Rough figures, taken from calculations and perturbed at random.

Approximate HSE06 puts the association energy (neutral pair from neutral constituents, > 0 is attractive) for a phosphorus dopant on a germanium site adjacent to a phosphorus dopant on a germanium site in alpha-quartz GeO₂ (No. 152) (remark: the host may rearrange around P_Ge–P_Ge(0)) at about 1.38 eV.
The approximate HSE06 prediction for the association energy (neutral pair from neutral constituents, > 0 is attractive) of a hafnium dopant on an yttrium site adjacent to an yttrium vacancy in cubic O₃Y₂ (No. 206) is 4.1 eV.
[approximate HSE06] The association energy (neutral pair from neutral constituents, > 0 is attractive) for an aluminum substitutional adjacent to a tin substitutional in Si (remark: Al_Si–Sn_Si(0) may not be converged) is 0.36 eV.
The approximate HSE06 result for the association energy (neutral pair from neutral constituents, > 0 is attractive) of F on O's site next to interstitial H in tetragonal SrTiO3 (I4/mcm) (remark: sensitive to the host's soft mode; the perfect host can distort, which the reference lacks) is -0.32 eV.
The association energy (neutral pair from neutral constituents, > 0 is attractive) obtained with approximate HSE06 for F on O's site next to Zr on La's site in hexagonal La2O3 (P-3m1) (remark: a level of F_O(0) may be missing; a level of Zr_La(0) may be missing) is about 0.44 eV.
With approximate HSE06, the association energy (neutral pair from neutral constituents, > 0 is attractive) for a phosphorus dopant on a carbon site adjacent to a carbon vacancy in 4H-CSi is about 2.56 eV.
Estimated association energy (neutral pair from neutral constituents, > 0 is attractive) for a fluorine dopant on an oxygen site adjacent to a fluorine dopant on an oxygen site in rutile (O₂Ti) (remark: sensitive to the host's soft mode) (approximate HSE06): about -0.6 eV.
Q: What is the approximate HSE06 association energy (neutral pair from neutral constituents, > 0 is attractive) for an indium dopant on a gallium site adjacent to a lithium interstitial defect in β-Ga₂O₃ (No. 12)? A: about -0.06 eV.
With exchange and correlation described by approximate HSE06, the association energy (neutral pair from neutral constituents, > 0 is attractive) for a nitrogen dopant on an oxygen site adjacent to a zinc dopant on an indium site in bixbyite In₂O₃ (No. 206) is 1.38 eV.
